Surrogate-model predictions

formula  space group  case  theory  remark  result
alpha-quartz SiO2  P3221  B occupying one Si site in the first coordination shell of the Si monovacancy  ML-HSE06  -  stabilization energy of the pair in B_Si(-1) + v_Si(-4) → B_Si–v_Si(-5) -2.08 eV
hexagonal GaN  -  interstitial Li beside a Sr atom occupying a Ga site  estimated HSE06  -  fixed-charge binding energy (q = +1) 0.36 eV
beta-Ga2O3  C2/m  substitutional Se on the O site adjacent to Ca on the Ga sublattice  ML-HSE06  shallow levels aren't counted  energy of the +1/-1 transition above the valence band top 2.01 eV
zinc-blende GaAs  -  F replacing an As atom paired with O at an As site  ML-predicted HSE06  -  complex binding energy, F_As(0) + O_As(-1) → F_As–O_As(-1) 0.91 eV
baddeleyite-type HfO2  -  Lu_Hf-V_Hf pair  ML-estimated HSE06  -  binding energy evaluated at the conduction band's bottom -0.67 eV
cuprite Cu2O  -  fluorine on the oxygen site paired with rhenium substituting for copper  surrogate HSE06  shallow levels aren't counted  +1/0 level relative to the VBM 1.34 eV
rock-salt MgO  -  Sn on the Mg sublattice and Cu at a site normally held by Mg on neighbouring sites  ML-predicted HSE06  shallow levels aren't counted  distance of the +3/+2 level below the conduction band 6.21 eV
cubic Y2O3  -  complex of an I_O substitution and Ti in place of one Y atom  ML-estimated HSE06  shallow levels aren't counted  ε(0/-1) referenced to the valence band edge 4.96 eV
monoclinic ZrO2  -  nearest-neighbor pair of an extra, interstitial iron atom and tantalum at a zirconium site  estimated HSE06  shallow levels aren't counted  transition level above valence band (+4/+3) 1.41 eV
α-Al2O3  -  Be_Al-Hf_Al pair  ML-estimated HSE06  shallow levels aren't counted  transition level for +2/+1 relative to the VBM 0.47 eV
4H-SiC  -  vanadium dopant on a Si site adjacent to Ni in an interstitial position  ML-HSE  -  binding energy (neutral defects, positive = bound) 0.79 eV
c-Si  -  nearest-neighbour pair of a single Al atom replacing Si and interstitial Na  ML-predicted HSE06  -  Fermi-level-dependent binding energy at the conduction band's bottom 0.57 eV
2H-WS2  -  P_W substitutional defect immediately neighbouring Al on the W sublattice  ML-predicted HSE06  -  binding energy (positive if they attract) (Fermi level at the valence band's top) 0.25 eV
β-Si3N4  -  As on N's site next to Ba on Si's site  ML-estimated HSE06  -  binding energy, neutral complex from neutral partners 2.58 eV
AlN  -  -2 state of substitutional S on the N sublattice diffusing with a N vacancy, wurtzite  ML-estimated r2SCAN  -  diffusion barrier 4.98 eV
Si2N2O  Cmc21  O_N-Ni_i complex  surrogate HSE06  shallow levels aren't counted  energy of the +2/+1 transition above the valence band top 0.79 eV
LaAlO3  R-3c  Sn in interstitial configuration [0], rhombohedral  ML-r2SCAN  -  migration energy 1.02 eV
Hf0.5Zr0.5O2 in hafnia's polar orthorhombic form, with Hf and Zr in alternate (001) planes  -  nearest-neighbour pair of a vacancy left by a missing Zr atom and the Y-on-Hf substitution  ML-predicted HSE06  -  binding energy of the complex formed via Y_Hf(0) + v_Zr(0) → Y_Hf–v_Zr(0) 0.93 eV
HfSiO4  I41/amd  vacancy-mediated Ga diffusion, zircon-type, on O's site, paired with a vacancy of O, charge -1  ML-estimated r2SCAN  -  migration barrier 3.68 eV
bixbyite In2O3  Ia-3  complex of tellurium replacing an oxygen atom and a lithium atom at an interstitial site  ML-predicted HSE06  -  energy lowering upon pairing, Te_O(+2) + Li_i(+1) → Te_O–Li_i(+3) -0.31 eV
bulk 2H-WSe2  -  Sb on interstitial sites in charge state +3  ML-HSE06  -  energy barrier for diffusion (excluding formation) 1.58 eV
2H-MoS2  P63/mmc  Sn occupying one Mo site adjacent to one Lu atom in place of a host Mo atom  ML-HSE06  shallow levels aren't counted  transition level above valence band (-2/-3) 1.1 eV
zinc-blende InP  F-43m  complex of F in place of one P atom and Se at a P site  estimated HSE06  -  binding energy (positive if they attract) (between neutral defects) 0.48 eV
α-quartz GeO2  P3121  Mn interstitial beside Cd at a Ge site  ML-estimated HSE06  shallow levels aren't counted  CBM-referenced depth of ε(+1/0) 3.66 eV